Properties predicted by machine learning for known or invented materials.

Ac3In5Hg6Rh2 (P21), (111) surface
functional: ML-GGA-PBEsol
workfunction: 3.7 eV

GeSiBi5 (C2/m)
functional: ML-r²SCAN+rVV10
E_form: 0.1 eV per atom

Nb2AlC/AlGaN2(000-1) stack
functional: ML-r²SCAN with HSE06 band edges
remark: this method failed a lab check
electron barrier height: 1.9 eV

Ag2BaSnS4(001) covered by CoAl(110)
functional: ML-r²SCAN+rVV10 with HSE06 band edges
remark: this method failed a lab check
electron barrier height: 0.9 eV